It is well established that the ML-estimated ΔH_f of Ga3Sb5 is -0.18 eV/atom.
Exercise 4. Use the fact that the ML-estimated formation enthalpy of K2HfH6 (space group P-62m) is -0.58 eV/atom.
Near room temperature, the ML-estimated formation enthalpy of Cu0.736Na0.184Co2.07Te4 is -0.04 eV/atom.
Bear in mind that Fe4Ag2O7 has an ML-estimated energy of formation of -1.45 eV atom⁻¹.